Within ML-r2SCAN+rVV10 with HSE06 band edges, the tetragonal InGaAs2(100) [zincblende (110)]/tetragonal Zn3P2(001) heterojunction is found to have a barrier height for holes going from the film to the substrate of -0.1 eV.